Surrogate-model predictions

Calculations on a Be_Si substitution paired with a N_i interstitial in 4H-SiC with ML-HSE06 (remark: shallow levels aren't counted) yield a -1/-2 ionization level above the VBM of 2.58 eV.
Calculations on a single S atom replacing Ge immediately neighbouring the Cr_i defect in diamond-cubic Ge with estimated HSE06 (remark: shallow levels aren't counted) yield a location of ε(+2/+1) above the valence band edge of 0.13 eV.
Calculations on the Cd_Al-Sb_Al pair in wurtzite AlN with surrogate HSE06 (remark: shallow levels aren't counted) yield a +2/+1 thermodynamic level (from VBM) of 0.01 eV.
Calculations on the C_O-Te_O complex in α-Al2O3 with surrogate HSE06 (remark: shallow levels aren't counted) yield a transition level above valence band (-1/-2) of 5.25 eV.
With surrogate HSE06, we obtain for interstitial Cl beside a C atom occupying a Ga site in hexagonal GaN (remark: shallow levels aren't counted) a transition level above valence band (+2/+1) of 1.66 eV.
Calculations on a nearest-neighbor pair of a Ni_i interstitial and K replacing a Ga atom in monoclinic Ga2O3 with ML-predicted HSE06 (remark: shallow levels aren't counted) yield a transition level for 0/-1 relative to the VBM of 3.48 eV.
Calculations on the nearest-neighbour pair of an extra Cl atom between lattice sites and the Na interstitial in diamond cubic Si (Fd-3m) with ML-predicted HSE06 (remark: shallow levels aren't counted) yield a +2/+1 level relative to the VBM of 0.7 eV.
Calculations on a complex of the Cl-on-S substitution and Co at an interstitial site at nearest-neighbour separation in 2H-WS2 with estimated HSE06 (remark: shallow levels aren't counted) yield a location of ε(+1/0) above the valence band edge of 0.95 eV.
Calculations on interstitial Be next to interstitial Fe in tetragonal GeO2 with ML-estimated HSE06 (remark: shallow levels aren't counted) yield a thermodynamic +3/+2 level above the valence band of 2.44 eV.
With estimated HSE06, we obtain for lithium at a scandium site next to an oxygen vacancy in bixbyite Sc2O3 (remark: shallow levels aren't counted) a transition level for -1/-2 relative to the VBM of 5.1 eV.
Calculations on a nearest-neighbor pair of a Mn atom at an interstitial site and Sc substituting for Zr in monoclinic ZrO2 with ML-predicted HSE06 (remark: shallow levels aren't counted) yield an energy of the -1/-2 transition above the valence band top of 4.81 eV.
Calculations on the B_C-Ga_C pair in diamond with estimated HSE06 (remark: shallow levels aren't counted) yield a +1/0 level relative to the VBM of 0.13 eV.
Calculations on Li on In's site next to W on Zn's site in crystalline InGaZnO4, with Ga and Zn ordered in rows with ML-HSE06 (remark: shallow levels aren't counted) yield a transition level above valence band (+1/0) of 2.68 eV.
Calculations on a single Si atom replacing N in the first coordination shell of a single Nb atom replacing Si in beta-Si3N4 (P63/m) with ML-predicted HSE06 (remark: shallow levels aren't counted) yield a transition level above valence band (-3/-4) of 5.66 eV.
With surrogate HSE06, we obtain for a Ge_Si substitution paired with a C_i interstitial in quartz (SiO2) (P3221) (remark: shallow levels aren't counted) a ε(0/-1) − E_V of 5.28 eV.
With ML-predicted HSE06, we obtain for substitutional Ti on the Hf sublattice beside Na at a Hf site in monoclinic HfO2 (P21/c) (remark: shallow levels aren't counted) a transition level above valence band (0/-1) of 0.82 eV.
Calculations on a single H interstitial with a single N atom replacing F as its nearest neighbour in fluorite CaF2 with ML-predicted HSE06 (remark: shallow levels aren't counted) yield a +2/+1 ionization level above the VBM of 1.92 eV.
Calculations on Li substituting for B immediately neighbouring a vacancy left by a missing B atom in bulk hexagonal BN with ML-estimated HSE06 (remark: shallow levels aren't counted) yield a ε(-1/-2) referenced to the valence band edge of 3.32 eV.
Calculations on Be on La's site next to Mg on Al's site in rhombohedral LaAlO3 with surrogate HSE06 (remark: shallow levels aren't counted) yield a E(+2/+1) − E_VBM of 0.25 eV.
Calculations on the N-on-O substitution and the N-on-O substitution side by side in cubic Y2O3 (Ia-3) with ML-HSE06 (remark: shallow levels aren't counted) yield a (+1/0) level measured from the valence band maximum of 3 eV.
Calculations on Mn on Hf's site next to O on Zr's site in HfZrO4 (Pc) (an ordered alloy) with surrogate HSE06 (remark: shallow levels aren't counted) yield a ε(-2/-3) referenced to the valence band edge of 3.29 eV.
Calculations on the Cl_i defect immediately neighbouring F at a site normally held by Se in bulk 2H-WSe2 with ML-HSE06 (remark: shallow levels aren't counted) yield a (+2/+1) level measured from the valence band maximum of 0.33 eV.
Calculations on the Te_O substitutional defect adjacent to the Ta-on-Ti substitution in anatase TiO2 with surrogate HSE06 (remark: shallow levels aren't counted) yield a transition level for +7/+5 relative to the VBM of 1.38 eV.
Calculations on a single N atom replacing O with the K-on-Si substitution as its nearest neighbour in zircon (ZrSiO4) with ML-HSE06 (remark: shallow levels aren't counted) yield a -2/-3 thermodynamic level (from VBM) of 3.96 eV.